Estimates, from a fitted model

# ML-estimated incompressibility [gigapascals]; ML-estimated mean atomic volume [Å³]
Al2Mo | 157, 15.0
Na4Co3As4H18O24 | 44.7, 10.0
GeCu | 102, 15.1
SbH3 (stibane) | 6.5, 17.6
V2Si | 187, 13.3
Zr9Si2C12 | 199, 12.5
TbAgS2 | 64, 22
Mn2Te3S8 | 24.5, 24